According to ML-r²SCAN0, monoclinic rubidium hexafluorohafnate [#13] (remark: without LO-TO splitting) has a highest zone-center phonon of 602 cm-1.
At the ML-r²SCAN+rVV10 level, orthorhombic RhAc₂SeS₂I₃ [#62] (at 300 kelvin) shows an isotopically pure lattice thermal conductivity of 1.05 W/(m K).
According to an ML model of the study of adsorption in HSE06 (starting from r²SCAN's structures), monoclinic Pt₃CoSi₄(012) surface [#11] has an adsorption energy of CH3 by HSE06 of -0.34 eV.
According to ML-r²SCAN with HSE06's shift, amorphous Se₄₉S₂₈Zn₁₅Si₈ (remark: a learned potential made the glass; this method failed a lab check) has an estimated Tauc gap of 1.76 eV.
At the ML-r²SCAN with HSE06's shift level, amorphous ZrO₂-TeO₂-Nb₂O₅ (molar ratio 54.3:39.4:6.4) (remark: a learned potential made the glass; this method failed a lab check) shows an estimated Tauc gap of 3.95 eV.
According to ML-r²SCAN+rVV10 with HSE06 band edges, Fm-3m BaSe(100) on R-3m Bi2Se3(0001) has a valence offset (film less substrate) of 0.59 eV.
According to ML-r²SCAN+rVV10, triclinic AgGeHCS₄ [#2] has a hole mass of 2.20 m_e.
At the ML-r²SCAN+rVV10 level, neutral V_Se in trigonal InDy₃Se₂ [#164] (Se-rich) shows a formation energy of 4.87 eV.
At the ML-r²SCAN+D3 level, amorphous Ga₈₃As₁₇ (remark: a learned potential made the glass) shows a formation energy of -0.50 eV/atom.
At the ML-r²SCAN+rVV10 with HSE06 band edges level, I-42d CuBSe2(101) on F-43m GaAs(110) shows a valence offset (film less substrate) of -0.04 eV.
According to ML-HSE06, monoclinic Mg₅SrP₄ [#12] has an estimated band gap of 1.64 eV.
At the ML-r2SCAN level, monoclinic Y₂GeSe₅(110) surface [#15] (from the bulk band edges) shows an ionization potential of 6.18 eV.